Estimates, from a fitted model

# ML-estimated electron affinity χ [eV]
Ba4In2Te2O5 | 2.19
B0.8S0.2 | 3.73
Hf6O11 | 2.46
BaAg2Te4Si | 3.87
Cs0.8Rb0.2Au | 1.62
Ca11Se8S3 | 2.33
Sn2B6S11 | 3.66
BaCu2GeSe3.6Te0.4 | 3.64
K6Na3Mg3Sb3As2 | 1.59
Cu1.79Ag0.01S | 3.80
K0.3O0.7 | 3.06
Li2KRh(CN)6 | 2.03
Cs2BaGeSe4 (P31, No. 144) | 2.35
SnH5C0.95Nb0.05I3N2 | 4.12
GeH6CNF3 | 1.99
KGa (Pm-3m, No. 221) | 1.56